# Neural-network predictions for materials that may not exist (not calculations)

ML-r2SCAN shifted to the HSE06 gap predicts that monoclinic sodium strontium zinc oxide Na2SrZn2O4 (space group C2/m, No. 12) has an α at 589 nm (direct transitions only) of 0.0 per μm.